Learned estimates of DFT results for materials that may not exist:

[an ML model of the study of adsorption in HSE06+D4 (starting from r2SCAN+rVV10's structures)] LaZrAs2 in R-3m, (0001) surface: adsorption energy ΔE_S calculated with HSE06+D4 = -2.78 eV
[ML-DFT-PBEsol] Zr4RhAg in Cmmm, (110) surface: surface formation energy = 1.92 J/m2
[ML-DFT-r2SCAN] Li3Au8 in P-1, (1-30) surface: workfunction = 4.41 eV
[ML-r2SCAN+rVV10] cubic Co7ZnN2 (110) surface in Fm-3m, No. 225: workfunction = 4.56 eV
[ML-DFT-r2SCAN] monoclinic LiPdF4 in P2_1/c, No. 14: E_form = -2.06 eV atom⁻¹
[ML-r2SCAN+rVV10 with HSE06 band edges] triclinic ScPSe3Te in P-1, No. 2, In at the Se position, in the growth that favours it most (remark: further charges may be stable): defect formation energy with E_F halfway between the VBM and CBM = 2.11 eV
[ML-DFT-r2SCAN] CaNi2F6 in P-31m, (11-20) surface, from the bulk band edges: ionisation energy = 7.82 eV
[ML-DFT-r2SCAN] C8HCsN4O2 in P-1: r2SCAN high-frequency relative permittivity = 3.09
[ML-r2SCAN+rVV10] Cu6GeWS8 in F-43m, neutral Ge vacancy, Ge-rich: formation enthalpy = 3.48 eV
[ML-HSE06 + spin-orbit coupling] junction between GaAs and Si1−xGex (x = 0.8125), coherently strained to (110)-oriented GaAs0.5P0.5 (remark: this method failed a lab check): ΔE_v (GaAs relative to Si0.1875Ge0.8125) = -0.41 eV
[ML-DFT-HSE06] Ba2Sr4Ag6Te3O18 in C2: electronic dielectric constant = 3.98
[ML-DFT-r2SCAN] monoclinic InCaVO5 in C2/c, No. 15: E_form = -2.56 eV atom⁻¹
[ML-r2SCAN+rVV10] monolayer PdSe2 on Co(0001): unrelaxed work of adhesion = 2.96 J/m2
[ML-r2SCAN with HSE06 band edges] hexagonal La3CuSiS7 in P6_3, No. 173, vanadium at the Cu position, in the growth that favours it most (remark: further charges may be stable): defect formation energy with E_F halfway between the VBM and CBM = 0.53 eV
[ML-DFT-r2SCAN] largely disordered Ti3Sc on a-HfO2 (remark: a learned potential made the glass): unrelaxed W_sep = 4.57 J/m2
[ML-r2SCAN+rVV10] monoclinic CuC4N2H4Cl2 in C2/m, No. 12: effective hole mass = 6.3 mₑ
[ML-r2SCAN+rVV10] CoSi2(111)/1L SnSe contact: unrelaxed work of adhesion = 0.94 J/m2
[ML-r2SCAN+rVV10 with HSE06 band edges] BiNbO4(010)/CaSO4(100): ΔE_v (BiNbO4 relative to CaSO4) = 2.40 eV
[ML-HSE06 + spin-orbit coupling] junction between ZnxMg1−xTe (x = 0.5625) and MgSe1−xTex (x = 0.5), coherently strained to (001)-oriented Zn0.5625Mg0.4375Te (remark: this method failed a lab check): ΔE_v (Zn0.5625Mg0.4375Te relative to MgSe0.5Te0.5) = 0.67 eV
[ML-r2SCAN and HSE06] monoclinic Ag2HgZr2F14 in C2/m, No. 12: ε_s = 9.2
[ML-DFT-PBEsol] rhombohedral Ti3NbC2S2 in R-3m, No. 166: shear modulus = 138 GPa
[ML-r2SCAN+rVV10] non-crystalline La0.76Zr0.24O1.62 (remark: a learned potential made the glass): dens. = 6.06 g/cm3
[ML-r2SCAN+rVV10] amorphous Al48Hf47Ti5 oxide (remark: a learned potential made the glass): dens. = 6.66 g/cm3
[ML-r2SCAN+rVV10 with HSE06 band edges] Li2S(110)/trigonal La2O3(0001): ΔE_v (Li2S relative to La2O3) = 0.79 eV